Estimates, from a fitted model

Columns: ML-estimated bandgap [electron-volts]; ML-estimated volume per atom [Å³/atom]; ML-estimated volume modulus [GPa]; ML-estimated formation enthalpy [eV atom⁻¹]; ML-estimated thermal conductivity [W/(cm K)]
CdNaP (space group #216): 1.1 21.7 47.5 -0.45 0.028
KLiO₄Se: 5.4 15.48 28.0 -1.65 0.016
Ge0.84PSn2.16O4F3: 4.3 16.75 17.0 -2.14 0.014
Ba₀.₈Co₀.₂WO₄: 2.8 14.18 79 -2.60 0.020
RbYSe3O8: 4.5 16.82 27.6 -1.76 0.014
CdSb₂Sr₂: 0.9 33.1 37.4 -0.90 0.010
F₂O₉Sr₂Ti₄: 3.1 12.27 121 -3.46 0.022
Na₀.₄₁K₀.₅₉AsSe₂: 1.9 28.4 17.6 -0.64 0.009
H2Ti0.2C0.8N2: 3.5 9.95 18.4 -0.18 0.027
TlI3: 1.5 41.3 10.3 -0.34 0.0044
CoH₄C₆N₆: 4.4 12.77 16.3 0.16 0.033
K₃LiSe₈Sn₃: 2.1 29.8 16.9 -0.88 0.0069
Ag₀.₉₈Na₀.₀₂TaF₆: 5.5 14.93 29.0 -2.88 0.009
ZnIn2PbSe5: 1.8 27.0 34.7 -0.64 0.0074
Yb0.92Tm0.08Te: 1.5 31.7 45.9 -1.76 0.016
O₃SbTl₃: 2.1 21.2 23.9 -0.96 0.008
Yb₀.₂₆Tm₀.₇₄VO₄: 3.6 13.01 143 -3.19 0.050
AgInPbSe₃: 1.1 26.1 35.4 -0.46 0.0039
Cu₂KS₄V: 1.5 22.0 30.3 -0.87 0.016
Gd₂O₅Te₂Ti₂: 0.50 17.45 63 -2.89 0.022
CaCs2V2O7: 3.3 18.46 37.1 -2.66 0.015
K4Hg2Ge2Se7: 2.2 29.2 20.1 -0.82 0.0050
I2O7 (space group Pbca): 3.2 14.39 30.6 -0.16 0.066
Al₀.₉Ga₀.₁As₀.₅Sb₀.₅: 1.6 25.6 66 -0.40 0.10